Compound & Method & Remark & Result \\
\hline
In0.1875Al0.8125As0.3125Sb0.6875/In0.5Ga0.5As on InAs(001) & ML-HSE06 with spin–orbit coupling & this method failed a lab check & barrier height for holes going from In$_{0.1875}$Al$_{0.8125}$As$_{0.3125}$Sb$_{0.6875}$ to In$_{0.5}$Ga$_{0.5}$As -0.03 eV \\
ZnCdSe (37.5% Zn)/Hg$_{0.4375}$Cd$_{0.5625}$Se$_{0.75}$Te$_{0.25}$ heterostructure grown on CdSe(001) & ML-HSE06 with spin–orbit coupling & this method failed a lab check & barrier height for holes going from Zn$_{0.375}$Cd$_{0.625}$Se to Hg$_{0.4375}$Cd$_{0.5625}$Se$_{0.75}$Te$_{0.25}$ -0.46 eV \\
SiGe (87.5% Ge)/Ge heterostructure grown on Si$_{0.5}$Ge$_{0.5}$(001) & ML-HSE06 with spin–orbit coupling & this method failed a lab check & barrier height for holes going from Si$_{0.125}$Ge$_{0.875}$ to Ge -0.13 eV \\
InAsP (37.5% P)/In$_{0.4375}$Al$_{0.5625}$As$_{0.25}$P$_{0.75}$ heterostructure grown on InP(001) & ML-HSE06 with spin–orbit coupling & this method failed a lab check & barrier height for holes going from InAs$_{0.625}$P$_{0.375}$ to In$_{0.4375}$Al$_{0.5625}$As$_{0.25}$P$_{0.75}$ 0.40 eV \\